These calculated values have been blurred a little, so none is exact.

According to approximate HSE06, the binding energy for neutral defects (positive if bound) for substitutional titanium on the aluminum site complexed with substitutional yttrium on the aluminum site (Ti_{Al}–Y_{Al}) in α-alumina equals about -0.02 eV.
We consider substitutional Cd on the Ga or In site at the In0.25Ga0.75As/GaAs(001) heterointerface (1.56×10¹⁴ atoms/cm²), for which the approximate HSE06 ΔE (substituting for Ga in In0.25Ga0.75As atomic layer 2, relative to the main interface site) is about 0.0 eV.
The table lists the approximate r²SCAN E_f^vac for Pd migration by the vacancy mechanism in Ta (Im-3m, bcc, on Ta's site, paired with a vacancy of Ta) as 2.4 eV.
Modelling Y3Ge5 (011)/MgGeAs2 (100) (remark: this method failed a lab check: work of separation) with approximate r2SCAN+rVV10, one finds that the work of separation W_sep is 1.2 J/m^2.
As for substitutional aluminum on the zirconium site complexed with substitutional yttrium on the zirconium site (Al_{Zr}–Y_{Zr}) in monoclinic zirconia (remark: the host may rearrange around Al_Zr–Y_Zr(0)), the binding energy for neutral defects (positive if bound) with approximate HSE06 comes out at 2.14 eV.
We report the approximate r²SCAN E_seg at the most stable site for the Y impurity in Rh at T = 850 K as about -1.63 eV.
The approximate r²SCAN prediction for the E_m (3D) of diffusion of the Ga_{B}-V_{B} complex in zinc-blende boron nitride (3- charge state) is 3.40 eV.
Here the shift of the VBO and CBO (Al0.25Ga0.75N − GaN) for B in place of Al or Ga at the interface of Al0.25Ga0.75N on GaN(0001) (2.85×10¹⁴ per cm²) is given by approximate r²SCAN as about 0.0 eV.
With exchange and correlation described by approximate r²SCAN, the E_seg per defect for a Σ11(332) grain boundary in Cu with C in hole 1, in a 2-fold cell is about -1.19 eV.
Turning to I-42d ZnGeAs2(101) on P63/mmc WS2(0001), the approximate r2SCAN+rVV10 work of separation W_sep amounts to about 0.3 J/m^2.
Within the approximate HSE06 approximation, the binding energy for neutral defects (positive if bound) for substitutional strontium on the zirconium site complexed with substitutional strontium on the zirconium site (Sr_{Zr}–Sr_{Zr}) in m-zirconia (remark: the host may rearrange around Sr_Zr–Sr_Zr(0); the host may rearrange around Sr_Zr(0)) takes the value 1.3 eV.
The change in electron barrier height (ΔΦ_B,n) for Sb_Si at the a-Ti0.50Si0.50/Si contact (sample 2, plane 2, site 1, neighbours: 1 Ti, 4 Si), according to approximate r2SCAN (VASP, relaxed), is -0.13 eV.
